ML-r2SCAN+rVV10 gives orthorhombic perovskite NaMgF₃(001)/orthorhombic GdAlO₃(110) (remark: this method failed a lab check) a work of separation of 2.2 J/m².
ML-r2SCAN meta-GGA gives the (011̄2) surface of rhombohedral Ba₃As₂S₈ (space group #167) an ionization energy of 5.5 eV.
ML-r2SCAN+rVV10 gives monolayer WS2 on Cu(100) a unrelaxed work of separation of 0.9 J/m².
ML-r2SCAN+U gives triclinic NpUBa₂S₆ (space group #2) a mean electron mass of 1.6 m_e.
ML-r2SCAN with HSE06 band edges gives Te on I's site in DyBi2O4I (space group P4/mmm) (remark: further charges may be stable; 4f levels left out) a transition level above valence band (+1/0) of 0.5 eV.
ML-r2SCAN meta-GGA predicts that a largely disordered Au₃Ir/HfO₂ stack, with 2 O/nm² at the interface (remark: a learned potential made the glass; this method failed a lab check) has an effective work function of 5.8 eV.
ML-r2SCAN meta-GGA predicts that ZnW6O12 (space group R-3) has an estimated band gap of 2.0 eV.
ML-HSE06 hybrid DFT gives orthorhombic AuIrSb (space group #47) an estimated band gap of 0.0 eV.
ML-r2SCAN+rVV10 gives rhombohedral cadmium(II) bromide (CdBr₂) (space group #166) an estimated band gap of 3.4 eV.
ML-r2SCAN meta-GGA gives the (310) surface of orthorhombic AuV₃ (space group #65) a surface energy of 2.2 J/m2.
ML-RPBE gives the (112̄1) surface of hexagonal Ir₆Si₂P (space group #189) an adsorption energy of C by RPBE of 1.5 eV.
ML-r2SCAN+rVV10 predicts that tetragonal MoSi₂(001)/trigonal La₂O₃(0001) (remark: this method failed a lab check) has a work of separation of 1.5 J/m².
ML-r2SCAN with HSE06 band edges gives interstitial S in BaCo2S3 (space group Cmcm) (in the growth that favours it most) (remark: further charges may be stable) a formation energy with Fermi level in mid gap of 0.9 eV.
an ML model of the study of adsorption in HSE06+D4 (starting from r2SCAN's structures) gives the (0001) surface of Pd6Au3Li (space group R-3m) an adsorption energy of O by HSE06+D4 of 1.8 eV.
an ML model of a learned potential gives melt-quenched amorphous Si–Zn–O–N (22.2 at.% Si, 22.2 at.% Zn, 33.3 at.% O and 22.2 at.% N) a density of 3.4 g/cm³.
ML-r2SCAN meta-GGA gives Pt3Hg4 (space group R-3m) a bulk modulus of 114 GPa.